Crystal & Symmetry & Functional & Average interband contribution to Im(ε) in the 800–2500 nm range \\
\hline
rhombohedral InNi24B6Mo3Pt & R3 & ML-DFT-r2SCAN & 61 \\
Ba9Al4 & I4/m & ML-DFT-r2SCAN & 23 \\